Provenance: each value below was estimated by a machine-learned model emulating the named method, and none was calculated or measured. Some random noise has been added.

The estimated HSE06 number for the neutral-interstitial binding energy of one Mo atom in an interstitial position bound to the As2V complex in silicon is 2.8 eV.
Evaluating the pair binding energy for the Hf interstitial with Na on a host lattice site as its nearest neighbour in germanium (remark: all defects neutral) with estimated HSE06 gives 2.68 eV.
According to estimated HSE06, the incremental binding energy (separate cluster and interstitial minus the combined complex, all neutral) for a vacancy with three N on neighbouring lattice sites in Ge with Cu at an interstitial site attached equals about 2.23 eV.
Q: What is the estimated HSE06 neutral complex binding energy for a substitutional W atom with an interstitial B atom as its nearest neighbour in Si? A: 4.3 eV.
The pair stabilization energy (energy saved by combining two neutral defects into a neutral complex) for the V_Si defect next to substitutional Bi on the Ge site in SiGe, ordered as zinc blende (the real alloy is random), according to estimated HSE06, is 2.19 eV.
Modelling C substituting for Si adjacent to Mg at a site normally held by Si in SiGe, ordered as zinc blende (the real alloy is random) with estimated HSE06, one finds that the neutral-state binding energy is about 0.4 eV.
For the Au_Si substitutional defect adjacent to Cd substituting for Si in SiGe, ordered as zinc blende (the real alloy is random), the binding energy (separated minus paired, all defects neutral) at the estimated HSE06 level of theory is 0.50 eV.
